Machine-learning estimates, not calculations

| Compound | Space group | Case | Method | Remark | Result |
|---|---|---|---|---|---|
| monoclinic Ga2O3 | - | N_i defect as a nearest neighbour of a single Na interstitial | ML-HSE06 | - | pair binding energy for a Fermi level at mid-gap -0.03 eV |
| bixbyite Y2O3 | - | Fe on the Y sublattice adjacent to the Mn_Y substitutional defect | ML-estimated HSE06 | shallow levels aren't counted | ε(-1/-2) above the valence band maximum 3.43 eV |
| monoclinic ZrO2 | P21/c | nearest-neighbour configuration of Sr occupying one Zr site and Ga substituting for O | ML-estimated HSE06 | shallow levels aren't counted | transition level below conduction band (+3/+1) 2.71 eV |
| C54 TiSi2 | - | Mg_Si–V_Si pair | ML-predicted r2SCAN | - | migration enthalpy 1.14 eV |
| cuprite (Cu2O) | - | Y on Cu's site next to interstitial F | surrogate HSE06 | shallow levels aren't counted | +1/-1 charge-state transition energy above the VBM 1.77 eV |
| ZrSiO4 | I41/amd | complex of Ge in place of one Si atom and a Cl atom at an interstitial site | estimated HSE06 | - | binding energy (attraction positive) for Ge_Si(-2) + Cl_i(-1) → Ge_Si–Cl_i(-3) 0.04 eV |
| diamond cubic elemental silicon | - | vanadium interstitial paired with a Na interstitial | ML-HSE | - | E_b (> 0 is attractive) for Na_i (q = +1) + vanadium_i (q = 0) + e⁻ ⇌ (Na_i–vanadium_i) (q = 0) 0.57 eV |
| zinc-blende GaAs | - | nearest-neighbour pair of Ga substituting for As and one Ni atom in an interstitial position | ML-estimated HSE06 | shallow levels aren't counted | +1/0 charge-state transition energy above the VBM 0.13 eV |
| monoclinic HfO2 | P21/c | nearest-neighbour configuration of substitutional Re on the Hf site and Li on the Hf sublattice | ML-HSE06 | - | binding energy at E_F = the conduction band's bottom -1.12 eV |
| LaAlO3 | - | diffusing Au interstitials carrying total charge +1, rhombohedral | ML-HSE06 | - | diffusion barrier 1.12 eV |
| hafnon, HfSiO4 | - | Sn in place of one Si atom next to a Mn interstitial | ML-predicted HSE06 | shallow levels aren't counted | thermodynamic charge transition level (+3/+2) from the valence band 1.64 eV |
| beta-Si3N4 | P63/m | substitutional Hf on the Si site next to a single Ga atom replacing Si | ML-predicted HSE06 | shallow levels aren't counted | distance of the -1/-2 level below the conduction band 0.52 eV |
| α-Al2O3 | - | nearest-neighbor pair of a N_i interstitial and an extra, interstitial H atom | surrogate HSE06 | - | binding energy associated with H_i(+1) + N_i(0) → H_i–N_i(+1) 0.68 eV |
| CoSi2 | Fm-3m | Cr_Co-V_Co pair, fluorite-type | ML-predicted r2SCAN | - | rate-limiting migration barrier 2.57 eV |
| Ge | Fd-3m | Si migration by the interstitial mechanism, diamond-cubic, charge 0 | surrogate r2SCAN | - | activation energy for migration 0.56 eV |
| Hf0.5Zr0.5O2 in hafnia's polar orthorhombic form, with Hf and Zr in alternate (001) planes | - | F substituting for O paired with substitutional Ti on the Zr sublattice | surrogate HSE06 | - | binding energy (positive if they attract) (between neutral defects) 1.93 eV |
| rutile SnO2 | - | extra Ni atom between lattice sites as a nearest neighbour of a single C atom replacing O | ML-HSE06 | - | binding energy associated with C_O(+2) + Ni_i(0) + e⁻ → C_O–Ni_i(+1) 1.85 eV |
| BeO | - | Au atom at an interstitial site with charge +1, wurtzite | ML-estimated r2SCAN | - | energy barrier for diffusion (excluding formation) 0.76 eV |
| zinc-blende SiGe | - | vanadium-for-silicon substitution complexed with an antimony-for-silicon substitution, chemically ordered alloy | estimated HSE06 | - | association energy (energy released on pairing) for Sb(Si)^1+ + vanadium(Si)^1- → (Sb(Si)-vanadium(Si))^0 0.37 eV |
| wurtzite ZnO | P63mc | Si on Zn's site next to interstitial Cr | ML-HSE06 | - | binding energy for all-neutral constituents 0.19 eV |
| C | - | Cd_C–V_C complex in charge state +2, diamond-cubic | estimated r2SCAN | - | hopping barrier for long-range diffusion 8.47 eV |
| 4H-SiC | P63mc | Bi on the C sublattice adjacent to the Cr_i defect | ML-estimated HSE06 | - | binding energy of the complex formed via Bi_C(+1) + Cr_i(+1) → Bi_C–Cr_i(+2) -0.1 eV |
| rutile GeO2 | - | substitutional In on the Ge sublattice paired with substitutional Se on the O sublattice | ML-HSE06 | - | complex binding energy with E_F at the conduction band's bottom 0 eV |
| wurtzite GaN | - | nearest-neighbour pair of substitutional Ge on the Ga site and one Si atom in place of a host N atom | ML-HSE06 | - | binding energy at E_F = the conduction band's bottom 1.03 eV |
| c-In2O3 | - | Hf on In's site next to Re on In's site | surrogate HSE06 | - | fixed-charge binding energy (q = +2) -0.27 eV |
| hexagonal La2O3 | - | Mn at a La site next to Te at an O site | ML-predicted HSE06 | shallow levels aren't counted | transition level above valence band (+4/+3) 1.17 eV |
| low quartz (SiO2) | - | H interstitial with the Be-on-Si substitution as its nearest neighbour | ML-predicted HSE06 | - | binding energy (positive if they attract) (Be_Si(-1) + H_i(+1) → Be_Si–H_i(0)) 2.51 eV |
| wurtzite AlN | - | H_i-Mn_i pair | ML-predicted HSE06 | shallow levels aren't counted | +3/+2 ionization level above the VBM 1.09 eV |
| zinc-blende BAs | - | nearest-neighbour pair of Co at an interstitial site and Nb on the B sublattice | surrogate HSE06 | - | energy released by the reaction Nb_B(0) + Co_i(0) → Nb_B–Co_i(0) 0.58 eV |
| bulk 2H-MoS2 | - | F_S-Ga_Mo complex | ML-estimated HSE06 | shallow levels aren't counted | location of ε(0/-1) above the valence band edge 0.23 eV |
| anatase (TiO2) | - | Ge_Ti-V_Ti pair | ML-predicted HSE06 | - | fixed-charge binding energy (q = +1) 0.64 eV |
| orthorhombic YF3 | - | Ga interstitial, q = +3 | ML-predicted r2SCAN | - | energy barrier for diffusion (excluding formation) 1.63 eV |